Estimates, from a fitted model

ZnSr2O2Br2 (I4/mmm, #139) is known to have a room-temperature ML-estimated in-plane lattice constant of 3.83 Å.